Rough figures, taken from calculations and perturbed at random.

Approximate r2SCAN (VASP, relaxed) E_seg (bulk → site) for substitutional Se on Si site 1 (2 Ge and 2 Si neighbours) in plane 3 of the a-Ti0.50(Si,Ge)0.50/Si0.5Ge0.5 contact (wide sample 4): about -0.74 eV.
Here the E_seg (bulk → site) for sample 26 of the contact of amorphous Ti0.50Si0.50 on silicon with Si replaced by B at plane 3, site 2 (4 Si neighbours) is given by approximate r2SCAN (VASP, relaxed) as about -0.67 eV.
Using approximate HSE06 (VASP, unrelaxed), we find that the E_seg (bulk → site) for P replacing Si in atomic plane 1 of the interface between amorphous Ti0.50Si0.50 and Si (site 6, coordinated to 4 Ti and 3 Si, wide sample 4) is -0.9 eV.
If approximate HSE06 with spin–orbit coupling is used for Sb for Si in the film (site 8, with 7 Ti and 1 Si as neighbours) at a contact of amorphous Ti0.50Si0.50 on Si, sample 1, the resulting E_seg (bulk → site) is -0.22 eV.
Note that the approximate HSE06 with spin–orbit coupling E_seg (bulk → site) for the boron interstitial at site 3 (3 Ti, 3 Ge and 1 Si neighbours) in an amorphous Ti0.50(Si,Ge)0.50 contact layer on Si0.5Ge0.5 (sample 3) is -1.20 eV.
[approximate r2SCAN (Ansatz, unrelaxed, spin orbit: False)] The E_seg (bulk → site) for In for Ge in plane 2 (site 3, with 2 Ge and 2 Si as neighbours) at a contact of amorphous Ti0.50(Si,Ge)0.50 on Si0.5Ge0.5, sample 19 is about -0.77 eV.
We report the approximate HSE06 with spin–orbit coupling E_seg (bulk → site) for the Ga dopant occupying Si site 10 in the amorphous Ti0.50Si0.50 contact film on Si (wide sample 6, neighboring atoms: 5 Ti and 3 Si) as about -1.23 eV.
As for Sb for Ge in the film (site 3, with 1 Ti and 3 Ge as neighbours) at a contact of amorphous Ti0.50(Si,Ge)0.50 on Si0.5Ge0.5, sample 11, the E_seg (bulk → site) with approximate HSE06 with spin–orbit coupling comes out at about -1.5 eV.
For B substituting for Ge on the film side of the interface between Ge and amorphous Ti0.50Ge0.50 (sample 3, site 5, coordinated by 5 Ti and 3 Ge), approximate HSE06 with spin–orbit coupling gives the E_seg (bulk → site) as about 0.4 eV.
For sample 4 of the contact of amorphous Ni0.50Si0.50 on silicon with Si replaced by Ga at plane 3, site 3 (4 Si neighbours), the E_seg (bulk → site) expected from approximate HSE06 with spin–orbit coupling is -0.30 eV.
This section concerns Sn substituting for Si on the film side of the interface between Si and amorphous Ti0.50Si0.50 (sample 14, site 10, coordinated by 6 Ti and 3 Si), whose E_seg (bulk → site) in approximate r2SCAN (VASP, relaxed) is about 1.0 eV.
Estimated E_seg (bulk → site) for the Ga-for-Si substitution in layer 1 of a-Ti0.33Si0.67/Si interface sample 2 (site 3, NN: 2 Ti + 4 Si) (approximate HSE06 with spin–orbit coupling): -1.24 eV.
[approximate r2SCAN (VASP, relaxed)] The E_seg (bulk → site) for P for Ge in plane 3 (site 1, with 4 Ge as neighbours) at a contact of amorphous Ni0.50Ge0.50 on Ge, sample 3 is about -0.5 eV.
[approximate r2SCAN (VASP, relaxed)] The E_seg (bulk → site) for sample 1 of the contact of amorphous Ti0.50Si0.50 on silicon with Si replaced by B at plane 5, site 1 (4 Si neighbours) is about -0.67 eV.
At the approximate r2SCAN (Ansatz, on VASP's structure) level, the E_seg (bulk → site) for the B-for-Si substitution in layer 1 of a-Co0.50Si0.50/Si interface sample 4 (site 3, NN: 3 Co + 2 Si) is about 0.24 eV.
According to approximate r2SCAN (VASP, relaxed, spin orbit: False), the E_seg (bulk → site) for In for Si in plane 3 (site 1, with 4 Si as neighbours) at a contact of amorphous Ti0.50Si0.50 on Si, sample 3 equals -1.35 eV.
Approximate HSE06 with spin–orbit coupling puts the E_seg (bulk → site) for In substituting for Ge in the amorphous Ti0.50(Si,Ge)0.50 contact film on Si0.5Ge0.5 (site 15 with 5 Ti, 2 Ge and 2 Si neighbors, wide sample 4) at -0.67 eV.
